Q: What does ML-DFT-r2SCAN give for Zn in dilute solid solution in Ni in Fd-3m, no. 227?
A: The heat of solution with respect to the pure elemental solute is -0.37 eV.

Q: What does ML-r2SCAN+rVV10 give for amorphous Si47Zr29As24 oxide (remark: a learned potential made the glass)?
A: The Young's modulus is 66 GPa.

Q: What does ML-r2SCAN+rVV10 give for Mn2H2ClN3 in Pca2_1, no. 29?
A: The G is 20.0 GPa.

Task: estimate the ML-DFT-r2SCAN result for NaAlF4 in P21/c.
Answer: average electron effective mass 0.58 m₀

Q: What does ML-DFT-HSE06 give for Zn5Ge3VN9 in Pmc2_1, no. 26?
A: The estimated energy band gap is 2.90 eV.

Q: What does ML-r2SCAN+rVV10 give for amorphous Ge56Ga10Te34 (remark: a learned potential made the glass)?
A: The Young's modulus is 46.7 GPa.

Task: estimate the ML-r2SCAN+U result for SrAs2TeO9 in Pnma, no. 62.
Answer: effective hole mass 5.4 m₀

Task: estimate the ML-r2SCAN with HSE06 band edges result for the oxygen vacancy (V_{O}) in Sr2MgC2O7 in C2/c, no. 15 (in the growth limit that most favours this defect) (remark: further charges may be stable).
Answer: formation energy with the Fermi level at midgap 2.07 eV